# Neural-network predictions for real and hypothetical materials (not calculations)

## tetragonal Ho4HfNi4P4 (I4/m)
ML-r2SCAN meta-GGA results
interband contribution to ε2 at 2 eV: 13.4

## NbMnNi2 (P4/mmm)
ML-r2SCAN meta-GGA results
interband contribution to ε2 at 2 eV: 38.5

## tetragonal MgAg4Al3 (P4/mmm)
ML-r2SCAN meta-GGA results
interband contribution to ε2 at 2 eV: 26.1

## CuZnGe (Aem2)
ML-r2SCAN meta-GGA results
interband contribution to ε2 at 2 eV: 23.5

## tetragonal K8La12Sc5In40Au10 (I-42m)
ML-r2SCAN+rVV10 results
interband contribution to ε2 at 2 eV: 22.6

## monoclinic Ir3Zn7 (C2/m)
ML-r2SCAN meta-GGA results
interband contribution to ε2 at 2 eV: 14.8

## rhombohedral Y3Ga4Sc2 (R3m)
ML-r2SCAN meta-GGA results
interband contribution to ε2 at 2 eV: 16.6

## tetragonal Ca2RhAu3Sn4 (P-4m2)
ML-r2SCAN meta-GGA results
interband contribution to ε2 at 2 eV: 11.0

## orthorhombic La6Ag5Bi (Immm)
ML-r2SCAN meta-GGA results
interband contribution to ε2 at 2 eV: 14.1

## Rh4SiY3 (Pm)
ML-r2SCAN meta-GGA results
interband contribution to ε2 at 2 eV: 21.8

## orthorhombic Ba3Ag5Pt (Imma)
ML-r2SCAN meta-GGA results
interband contribution to ε2 at 2 eV: 13.4

## monoclinic Ba2Cu4Zn5 (C2/m)
ML-r2SCAN meta-GGA results
interband contribution to ε2 at 2 eV: 13.1

## tetragonal HfPd9Ni2 (P4/mmm)
ML-r2SCAN meta-GGA results
interband contribution to ε2 at 2 eV: 21.9

## tetragonal V5Ru6Ge (I-42m)
ML-r2SCAN meta-GGA results
interband contribution to ε2 at 2 eV: 43.3

## orthorhombic Rh5Si2B (Pbam)
ML-r2SCAN meta-GGA results
interband contribution to ε2 at 2 eV: 23.3

## orthorhombic Y8Re6Ge3Pd20Ru (C222)
ML-r2SCAN meta-GGA results
interband contribution to ε2 at 2 eV: 22.4